All values below are estimates from a machine-learned model of what the named method would give, not calculations or measurements. Some random noise has been added.

Estimated HSE06 puts the total binding energy for a vacancy with three P and one Ga on neighbouring lattice sites in germanium (Ge) (remark: all defects neutral) at about 4.8 eV.
With exchange and correlation described by estimated HSE06, the capture energy (drop in energy on adding one neutral interstitial to the neutral cluster) for one molybdenum atom in an interstitial position attached to a dopant-vacancy complex of composition Al4V in Ge is 2.95 eV.
Going by estimated HSE06, the binding energy E_b (positive means attraction) for neutral defects for the fluorine interstitial complexed with a substitutional copper impurity (F_i–Cu_Ge) in α-Ge should be about 0.70 eV.
The estimated HSE06 data give the cumulative binding energy for the Se2As2V cluster in silicon (Si) (remark: all defects neutral) as 8.9 eV.
In the estimated HSE06 description of Pd on Ge's site next to Se on Ge's site in diamond-cubic Ge (Fd-3m), the E_bind (neutral pair from neutral constituents, energy released on pairing) is 1.99 eV.
Using estimated HSE06, we find that the attachment energy (one extra neutral interstitial joining a neutral cluster, positive if bound) for the dopant-decorated vacancy P3V in α-Ge with a single lithium interstitial attached is 2.1 eV.
[estimated HSE06] The cumulative binding energy for a dopant-vacancy complex of composition Te2Bi2V in diamond cubic Si (Fd-3m) (remark: all defects neutral) is about 9.4 eV.
If you need the Eb (positive if bound) for neutral defects for the Pt_Ge–Cu_Ge pair in diamond-cubic Ge, estimated HSE06 gives 0.3 eV.
With exchange and correlation described by estimated HSE06, the total binding energy (neutral cluster relative to all its separate neutral parts, positive if bound) for the vacancy-centred InNV cluster in diamond-cubic Ge is 2.9 eV.
Result for the vanadium interstitial trapped by a vacant site bordered by two P in substitutional positions in diamond-cubic germanium, estimated HSE06 level, incremental binding energy (separate cluster and interstitial minus the combined complex, all neutral): about 3.8 eV.
Question: For the fluorine–silver complex (F_Ge–Ag_i) in diamond-cubic Ge, what is the complex binding energy for neutral defects (isolated defects minus complex) in estimated HSE06? Answer: about 2.2 eV.
Note on a defect pair of nitrogen in an interstitial position and barium substituting for germanium in zincblende Si0.5Ge0.5 (ordered alloy structure): binding energy (positive if they attract) (between neutral defects) with estimated HSE06 is 2.82 eV.
Next is the complex formed by a S interstitial and a vanadium-for-Ge substitution in zinc-blende SiGe (atomically ordered alloy), where estimated HSE06 puts the binding energy (positive if they attract) (between neutral defects) at about 2.4 eV.
For the Ru_i–Ca_Si complex in zinc-blende SiGe (ordered alloy), the binding energy (positive if they attract) (between neutral defects) at the estimated HSE06 level of theory is 2.3 eV.
Evaluating the binding energy (positive if they attract) (between neutral defects) for a complex of a substitutional Cl dopant and a Cl interstitial defect (Cl_Ge–Cl_i) in Ge with estimated HSE06 gives about 2.26 eV.
Using estimated HSE06, we find that the binding energy Eb (neutral defects, positive if bound) for a vacancy of Ge next to Re on Si's site in zinc-blende SiGe (F-43m, an ordered alloy) is 2.1 eV.
Density functional theory with estimated HSE06 puts the stepwise interstitial binding energy for the titanium interstitial bound to a vacancy with three S on neighbouring lattice sites in diamond-cubic Ge (Fd-3m) (remark: all defects neutral) at 2.5 eV.
The estimated HSE06 data give the E_b (neutral defects, positive if bound) for the (N(Ge) + Zn(i)) complex in zinc-blende SiGe (ordered mixed crystal) as 2.71 eV.
